Estimates for ideal, clean interfaces

| formula | method | remark | W$_{sep}$ [J/m2] |
|---|---|---|---|
| Cu$_{3}$NbSe$_{4}$(110) [P$\bar{4}$3m] on top of BAs(110) [F$\bar{4}$3m] | surrogate r²SCAN+rVV10 | - | 0.83 |
| Ta$_{5}$Si$_{3}$(110) [I4/mcm] on top of Ti$_{3}$Al(10$\bar{1}$0) [P6$_{3}$/mmc] | surrogate r²SCAN+rVV10 | - | 4.51 |
| Pnma PtSi(101) on R-3 SbI3(01-12) | surrogate r²SCAN+rVV10 | this method failed a lab check: work of separation | 1.01 |
| P63/mmc MnBi(10-10) on Fm-3m LaH2(111) | surrogate r²SCAN+rVV10 | - | 1.25 |